amorphous Ge65Al18In17 oxynitride with 20% N was studied in an ML model of a learned potential, where its density equals 3.96 g/cm³.

Within an ML model of a learned potential, amorphous (SiO$_2$)$_{0.98}$(Al$_2$O$_3$)$_{0.02}$ is found to have a density of 2.18 g/cm³.

amorphous Si$_{23}$Sb$_{45}$S$_{32}$ was studied in an ML model of a learned potential, where its density equals 3.92 g/cm³.

Within an ML model of a learned potential, amorphous Si$_{0.61}$Al$_{0.39}$O$_{1.597}$N$_{0.139}$ is found to have a density of 2.49 g/cm³.